{"compound": "a-Ga26In27As8Se39", "method": "ML-r²SCAN+rVV10", "remark": "a learned potential made the glass", "mass per unit volume [g/cc]": 5.6}
{"compound": "MgTe", "space_group": "R3m", "system": "Ni_Te defect", "method": "ML-DD-RSH-CAM", "remark": "further charges may be stable", "(1+/0) charge transition level above the VBM [eV]": 1.5}
{"compound": "tetragonal GeO2(101) covered by cubic HfO2(111)", "method": "ML-r²SCAN+rVV10 with HSE06 band edges", "valence band discontinuity ΔE_v (positive if higher in the film) [eV]": 0.0}
{"compound": "Cd3BeS4", "space_group": "P-43m", "method": "ML-r2SCAN", "r2SCAN-calculated ε_inf": 5.4}
{"compound": "KGeAsTe3(10-3)", "space_group": "P21/m", "method": "ML-r2SCAN", "VBM depth below vacuum [eV]": 4.4}
{"compound": "cubic C(100)/NiGe(001) stack", "method": "ML-r²SCAN+rVV10", "remark": "this method failed a lab check", "work of separation [J/m2]": 3.5}
{"compound": "AuGeAs", "space_group": "C2", "system": "H_i defect", "method": "ML-r²SCAN with HSE06 band edges", "remark": "further charges may be stable", "(1+/0) charge transition level above the VBM [eV]": 0.4}
{"compound": "Ti(0001)/ilmenite-type CaSnO3(0001) interface", "method": "ML-r²SCAN+rVV10 with HSE06 band edges", "remark": "this method failed a lab check", "E_c − E_F at the interface [eV]": -0.1}
{"compound": "ScAlN2(110) [wurtzite (10-10)] covered by Ge4As2Te7(0001)", "method": "ML-r²SCAN+rVV10 with HSE06 band edges", "valence band discontinuity ΔE_v (positive if higher in the film) [eV]": 1.2}
{"compound": "Cd3Se2Te(0001)", "space_group": "P3m1", "method": "ML-r²SCAN+rVV10", "VBM depth below vacuum [eV]": 5.7}
{"compound": "GaSeBr", "space_group": "P3m1", "method": "ML-r²SCAN+D4", "E_form [eV per atom]": -0.8}
{"compound": "NiSb–Si(111) interface", "method": "ML-r²SCAN with HSE06 band edges", "remark": "this method failed a lab check", "E_c − E_F at the interface [eV]": 0.6}
{"compound": "B0.9Er0.1O1.5/ML WSe2 interface", "method": "ML-r²SCAN with hybrid band edges", "remark": "a learned potential made the glass; this method failed a lab check; 4f levels left out", "conduction band offset (barrier for electrons) [eV]": 2.6}
{"compound": "ZrN(100)/LuNbO4(110) stack", "method": "ML-r²SCAN+rVV10", "remark": "this method failed a lab check", "work of separation [J/m2]": 1.4}
{"compound": "C12H8Cl2TlN4", "space_group": "P21/c", "method": "ML-r²SCAN+rVV10", "m_h* [m_e]": 4}
{"compound": "In0.125Ga0.875As/In0.4375Al0.5625P0.625Sb0.375 on In0.375Al0.625As(001)", "method": "ML-HSE06 with spin–orbit coupling", "remark": "this method failed a lab check", "valence band discontinuity ΔE_v (positive if higher in the first layer) [eV]": 0.0}
{"compound": "Hf3Te2(001)/InF3(0001) interface", "method": "ML-r²SCAN+rVV10 with HSE06 band edges", "remark": "this method failed a lab check", "E_c − E_F at the interface [eV]": 0.5}
{"compound": "FrNaCaCrO5", "space_group": "P4/nmm", "method": "ML-r2SCAN", "average electron effective mass [m_e]": 6}
{"compound": "Sr2CoAsO6", "space_group": "Fm-3m", "system": "Ni_As defect, at the allowed chemical potentials that minimize its formation energy", "method": "ML-r²SCAN with HSE06 band edges", "remark": "further charges may be stable", "defect formation energy E^f for a mid-gap Fermi level [eV]": 1.8}
{"compound": "Tl2ReCl6", "space_group": "I4/mmm", "method": "ML-GW (G0W0 from r²SCAN)", "estimated VBM–CBM gap [eV]": 2.9}
{"compound": "Hg2HfO4(100)", "space_group": "C2/m", "system": "from the bulk band edges", "method": "ML-r2SCAN", "VBM depth below vacuum [eV]": 6.4}
{"compound": "Ru", "space_group": "P63/mmc", "system": "isolated Ga impurity", "method": "ML-r2SCAN", "dissolution energy from the elemental solute [eV]": -0.1}
{"compound": "YTiC2(102)", "space_group": "Pnma", "method": "ML-PBEsol", "electron work function [eV]": 3.1}
{"compound": "MgMnO2", "space_group": "I-42d", "method": "ML-r²SCAN+U", "remark": "without LO-TO splitting", "highest Γ-point phonon frequency [cm-1]": 545}